Machine-learning estimates, not calculations

Formula & Case & Theory & Migration enthalpy [eV] \\
\hline
monoclinic HfO2 & Pd interstitial in the +2 charge state & surrogate r2SCAN & 3.73 \\